Q: What does ML-r2SCAN+rVV10 give for amorphous 67ZnO-33MgO (mol%) (remark: a learned potential made the glass)?
A: The tensile modulus is 96 GPa.

Task: estimate the ML-r2SCAN result for amorphous Fe85B8P7 (remark: a learned potential made the glass; the modulus is about 15% above a fully relaxed glass's).
Answer: tensile modulus 151 GPa

Task: estimate the ML-r2SCAN+rVV10 result for a-W₀.₇₇Si₀.₁₉B₀.₀₄O₁.₆₄₃N₀.₇₃₈ (remark: a learned potential made the glass).
Answer: tensile modulus 81 GPa

Task: estimate the ML-r2SCAN+rVV10 result for amorphous 77.3Ta₂O₅-18.2GeO₂-4.5Nb₂O₅ (mol%) (remark: a learned potential made the glass).
Answer: tensile modulus 89 GPa

Q: What does ML-r2SCAN+rVV10 give for amorphous Ta35Al26Zr24P15 oxide (remark: a learned potential made the glass)?
A: The tensile modulus is 96 GPa.

Q: What does ML-r2SCAN+rVV10 give for a-Si₀.₆₃B₀.₃₇O₁.₁₀₅N₀.₄₇₃ (remark: a learned potential made the glass)?
A: The tensile modulus is 85 GPa.

Q: What does ML-r2SCAN+rVV10 give for amorphous 93Al₂O₃-7Nb₂O₅ (mol%) (remark: a learned potential made the glass)?
A: The tensile modulus is 159 GPa.

Task: estimate the ML-r2SCAN+rVV10 result for a-Si₀.₅₈Nb₀.₃₂B₀.₁O₀.₉₀₆N₀.₈₀₃ (remark: a learned potential made the glass).
Answer: tensile modulus 123 GPa

Q: What does ML-r2SCAN give for amorphous Ta₅₄Fe₃₆Hf₁₀ alloy (remark: a learned potential made the glass; the modulus is about 15% above a fully relaxed glass's)?
A: The tensile modulus is 131 GPa.

Q: What does ML-r2SCAN give for amorphous Co₅₁B₃₉Zr₁₀ alloy (remark: a learned potential made the glass; the modulus is about 15% above a fully relaxed glass's)?
A: The tensile modulus is 212 GPa.

Q: What does ML-r2SCAN+rVV10 give for amorphous 62HfO₂-38WO₃ (mol%) (remark: a learned potential made the glass)?
A: The tensile modulus is 81 GPa.

Task: estimate the ML-r2SCAN+rVV10 result for amorphous Zn64Zr26Ga5Al5 oxide (remark: a learned potential made the glass).
Answer: tensile modulus 104 GPa